Task: estimate the ML-DFT (r2SCAN) result for CaSi2Sb in P21, No. 4.
Answer: plasma frequency 2.10 eV

Q: What does ML-r2SCAN+U give for Ca2AlTiO5 in Cc?
A: The estimated band gap is 1.32 eV.

Task: estimate the ML-r2SCAN+rVV10 result for Mo and Te on each other's sites in MoTe2 in R3m, No. 160 (charge: 0).
Answer: energy to exchange two nearby atoms 6.26 eV

Q: What does ML-DFT (r2SCAN) give for the (101) YSc2AlN surface in P4/mmm, No. 123?
A: The surface energy is 1.71 J/m2.